Output of a DFT surrogate for known or invented materials (not simulated directly)

compound; space group; case; method; remark; result
Al4RuRh; C2/c, No. 15; -; ML-r²SCAN; -; small-sphere absorption in water over the 400–700 nm range 11 μm²/μm³
ZrIrAuZn; Cmm2, No. 35; -; ML-r²SCAN; -; unscreened Drude plasma frequency ħω_p 3.3 eV
α-MoB (001)/hexagonal AuSn (10-11) junction, lattice match 3; -; -; ML-r2SCAN+rVV10; -; work function of MoB minus that of AuSn 0.1 eV
Sr3Th2ZrP6; C2/m, No. 12; -; ML-r2SCAN+rVV10 shifted to the HSE06 gap; -; refractive index at a wavelength of 589 nm 3.4
Ba4Pd2Rh5; P-6, No. 174; -; ML-r²SCAN; -; resistivity × MFP along the best axis 15 ×10⁻¹⁶ Ω m²
NiGePtAu7; P2/m; -; ML-r²SCAN; -; interband ε_2 at 1 eV 42
HfZr5C6; C2/m, No. 12; -; ML-r²SCAN; -; N(E_F) 0.13 per eV per atom
Na2CuTaSe4; P4_2/nmc; holmium on the sodium site, defect formation energy minimized over growth conditions; ML-r2SCAN with HSE06 band edges; further charges may be stable; formation energy at the VBM for charge state -1 5.7 eV
BiPtScO6; P42nm, No. 102; -; ML-r2SCAN shifted to the HSE06 gap; -; static refractive index n(0) 2.6
P21/c Ba2TiO4(001) on Pnma GdAlO3(100), fit 3; -; -; ML-r2SCAN+rVV10; -; interface dipole Δ -1.9 eV
CaGaSnS4; Imma, No. 74; -; ML-r²SCAN; -; cohesive energy 3.9 eV atom⁻¹
Ca4Te3Se; P2/c; -; ML-HSE06; -; estimated minimum vertical gap between the valence and conduction bands 2.5 eV